Read every value below as a machine-learned estimate of what the stated method would give, not as a calculation or measurement. Some random noise has been added.

The estimated HSE06 functional places the pairwise binding energy for the B interstitial next to the H-on-P substitution in GaP (F-43m) (remark: all defects neutral) at 4.49 eV.
Property: interstitial trapping energy (energy before capture minus energy after, neutral charge states throughout); system: the vacancy-centred Se3V cluster in Si with the W interstitial attached; estimated HSE06 value: 1.36 eV.
Note on the NiAl(110)/CrB-type VB(101) interface after the addition of F impurities at 1.3e15 cm⁻² (remark: not checked against measurements): relaxed separation work with estimated r2SCAN is 0.98 J/m2.
Within estimated HSE06, the association energy (energy released on pairing, with all species neutral) for the H_O substitutional defect with the Co_Hf substitutional defect as its nearest neighbour in HfO2 (Pca21) comes to 1.1 eV.
The estimated r2SCAN+rVV10 result for the relaxed work of separation (cost per unit area of detaching the film, with the impurity on the more favourable face) of an overlayer of V(110) on NaF(001) (rock salt structure) with 0.60 ML of S at the buried interface (remark: this method failed a lab check: a work of adhesion's change between two substrates) is 0.3 J/m².
Q: What is the estimated HSE06 pair binding energy for interstitial Ni and the As_Ga substitutional defect side by side in β-Ga2O3 (remark: all defects neutral)? A: 0.9 eV.
Question: For Ca-ended CaTiO3(010) (orthorhombic perovskite structure) coated with Ag(111), with 6.9e14 atoms/cm² of S at the boundary (remark: this method failed a lab check: a work of adhesion's change between two substrates), what is the work of separation (relaxed separated slabs minus the joined interface, per unit area, with the impurity on its preferred side) in estimated r2SCAN+rVV10? Answer: 0.9 J/m².
